* Ba3Ca2Si2N6 (C2/c), B(N) defect: ML-DD-RSH-CAM (remark: further charges may be stable) (0/+) donor level above the valence band 0.95 eV
* L-Mg2NF, Se(N) defect: ML-r2SCAN with HSE06 band edges (remark: further charges may be stable) (0/+) donor level above the valence band 3.60 eV
* barium diselenide (C2/c), P(Se) defect: ML-DFT-HSE06 (remark: further charges may be stable) (0/+) donor level above the valence band 0.19 eV
* MgCdTe2 (R3m), Ga on Mg's site: ML-DFT-HSE06 (remark: further charges may be stable) (0/+) donor level above the valence band 1.98 eV
* SrBe2S3 (Cc), Sr(Be) defect: ML-r2SCAN with HSE06 band edges (remark: further charges may be stable) (0/+) donor level above the valence band 0.52 eV
* Rb2NpO2Cl4 (C2/m), V(O) defect: ML-DD-RSH-CAM (remark: further charges may be stable) (0/+) donor level above the valence band 3.28 eV
* cubic indium digermanate, H(i) defect: ML-r2SCAN with HSE06 band edges (remark: further charges may be stable) (0/+) donor level above the valence band 3.10 eV
* Ba3Al3N5 (P2_13), V(N) defect: ML-DD-RSH-CAM (remark: further charges may be stable) (0/+) donor level above the valence band 3.02 eV